Approximate values from a learned model for materials that may not exist (not calculations):

CsCaZrF7 in R3m, no. 160 / ML-HSE06 hybrid DFT / estimated bandgap energy 8.64 eV
SrB3C2N in C2, no. 5 / ML-HSE06 hybrid DFT / estimated bandgap energy 0.90 eV
BaY2TiO6 in Pc, no. 7 / ML-HSE06 hybrid DFT / estimated bandgap energy 4.85 eV
BaNa3BeBr2Cl5 in P-1 / ML-DD-RSH-CAM with spin-orbit coupling / estimated bandgap energy 8.05 eV
ZrTi2Ni3Te3O18 in P1, no. 1 / ML-HSE06 hybrid DFT / estimated bandgap energy 3.46 eV
Ba3SbP in P63/mmc, no. 194 / ML-DD-r2SCANH with spin-orbit coupling / estimated bandgap energy 1.25 eV
CsAlGeSb2 in P3m1, no. 156 / ML-HSE06 hybrid DFT / estimated bandgap energy 0.66 eV
OsC4O4Cl2 in C2/c, no. 15 / ML-HSE06 hybrid DFT / estimated bandgap energy 4.24 eV
SrPbS4 in P4/nbm, no. 125 / an ML model of an optimally tuned hybrid with spin-orbit coupling / estimated bandgap energy 1.86 eV
SrTb2Se4 in Pnma / ML-HSE06 hybrid DFT (remark: 4f levels left out) / estimated bandgap energy 2.14 eV
C3H8NO5P in P312 / ML-HSE06 hybrid DFT / estimated bandgap energy 7.11 eV
LiNb3Mo2O14 in R-3m, no. 166 / ML-HSE06 hybrid DFT / estimated bandgap energy 3.55 eV